Neural-network predictions for known or invented materials (not first-principles results):

[ML-r²SCAN] Ca₂MgAu₃Ga₄ (space group P-4m2): elastic constant (C12) = 48 GPa
[ML-r²SCAN] Li₄UO₅ (space group I4/m), temperature: 300 K: isochoric heat capacity = 3.16 MJ/(m³ K)